Output of a DFT surrogate for materials that may not exist.

ML-r²SCAN with HSE06 band edges predicts that N on O's site in HoAsO4 in I41/amd (in the growth that favours it most) (remark: further charges may be stable) has a defect formation energy at mid-gap of 3.37 eV.
ML-r²SCAN with HSE06 band edges gives Cl on O's site in La3YO6 in R-3 (in the growth that favours it most) (remark: further charges may be stable) a defect formation energy at mid-gap of -0.25 eV.
an ML model of the study of a defect (r²SCAN, against HSE06's band edges) predicts that a potassium interstitial defect in LuNbS4 in C2/c (remark: further charges may be stable) has an E_f(defect) at E_F = (E_V + E_C)/2 for the most favorable chemical potentials of 1.53 eV.
an ML model of the study of a defect (r²SCAN, against HSE06's band edges) gives Se on S's site in BeS in F-43m (remark: further charges may be stable) an E_f(defect) at E_F = (E_V + E_C)/2 for the most favorable chemical potentials of 0.28 eV.
ML-r²SCAN with HSE06 band edges gives the aluminum self-interstitial in Ca3AlAs3 in P63/m (in the growth that favours it most) (remark: further charges may be stable) a defect formation energy at mid-gap of 1.76 eV.
ML-r²SCAN with HSE06 band edges predicts that samarium-site zirconium in CsSm(CO3)2 in C2/c (in the growth that favours it most) (remark: further charges may be stable) has a defect formation energy at mid-gap of 0.64 eV.
ML-r²SCAN with HSE06 band edges predicts that nitrogen-site selenium in Al11O15N in P1 (in the growth that favours it most) (remark: further charges may be stable) has a defect formation energy at mid-gap of 2.68 eV.
ML-r²SCAN with HSE06 band edges gives the gallium self-interstitial in Ga3O3(PO4) in R3m (in the growth that favours it most) (remark: further charges may be stable) a defect formation energy at mid-gap of 1.55 eV.
ML-r²SCAN with HSE06 band edges predicts that interstitial La in La2Sn2O5 in P42/m (in the growth that favours it most) (remark: further charges may be stable) has a defect formation energy at mid-gap of 4.18 eV.
ML-r²SCAN with HSE06 band edges gives vanadium-site molybdenum in indium orthovanadate in P2/c (in the growth that favours it most) (remark: further charges may be stable) a defect formation energy at mid-gap of -1.23 eV.
an ML model of the study of a defect (r²SCAN, against HSE06's band edges) predicts that zinc-site lithium in zinc metatitanate in R-3 (remark: further charges may be stable) has an E_f(defect) at E_F = (E_V + E_C)/2 for the most favorable chemical potentials of 0.20 eV.
ML-r²SCAN with HSE06 band edges gives interstitial Pr in RbAu3Se2 in P-3m1 (in the growth that favours it most) (remark: further charges may be stable) a defect formation energy at mid-gap of 3.72 eV.
ML-r²SCAN with HSE06 band edges predicts that a silicon-site vacancy in ZnSi3P2 in I-4m2 (in the growth that favours it most) (remark: further charges may be stable) has a defect formation energy at mid-gap of 2.48 eV.
ML-r²SCAN with HSE06 band edges predicts that zinc-site strontium in wurtzite-stannite Ag2ZnSiS4 (in the growth that favours it most) (remark: further charges may be stable) has a defect formation energy at mid-gap of 1.10 eV.
ML-r²SCAN+rVV10 with HSE06 band edges predicts that samarium-site magnesium in CsSmSiS4 in P212121 (in the growth that favours it most) (remark: further charges may be stable) has a defect formation energy at mid-gap of 0.42 eV.
ML-r²SCAN with HSE06 band edges predicts that La on Ca's site in CaCu2S2 in P-3m1 (in the growth that favours it most) (remark: further charges may be stable) has a defect formation energy at mid-gap of 1.04 eV.
an ML model of the study of a defect (r²SCAN, against HSE06's band edges) gives beryllium-site zinc in beryllium selenate in I-4 (remark: further charges may be stable) an E_f(defect) at E_F = (E_V + E_C)/2 for the most favorable chemical potentials of 0.48 eV.
an ML model of the study of a defect (r²SCAN, against HSE06's band edges) gives a hydrogen interstitial defect in barium metatitanate in C2/m (remark: further charges may be stable) an E_f(defect) at E_F = (E_V + E_C)/2 for the most favorable chemical potentials of 0.31 eV.
ML-r²SCAN with HSE06 band edges gives barium-site potassium in barium fluorozirconate in P1 (in the growth that favours it most) (remark: further charges may be stable) a defect formation energy at mid-gap of -1.21 eV.
ML-r²SCAN with HSE06 band edges predicts that a platinum-site vacancy in Ti2Pt2SnMo in Pm (in the growth that favours it most) (remark: further charges may be stable) has a defect formation energy at mid-gap of 1.74 eV.
ML-r²SCAN+rVV10 with HSE06 band edges predicts that a hydrogen interstitial defect in MgZnSe2 in R3m (in the growth that favours it most) (remark: further charges may be stable) has a defect formation energy at mid-gap of 1.86 eV.
ML-r²SCAN with HSE06 band edges gives a niobium antisite on the antimony site in SbNbO4 in P-1 (in the growth that favours it most) (remark: further charges may be stable) a defect formation energy at mid-gap of 1.58 eV.
ML-r²SCAN with HSE06 band edges predicts that strontium-site promethium in SrGeUO6 in P63/mmc (in the growth that favours it most) (remark: further charges may be stable) has a defect formation energy at mid-gap of -0.22 eV.
an ML model of the study of a defect (r²SCAN, against HSE06's band edges) predicts that Mn on Ca's site in CaAs2O6 in P-31m (remark: further charges may be stable) has an E_f(defect) at E_F = (E_V + E_C)/2 for the most favorable chemical potentials of 0.75 eV.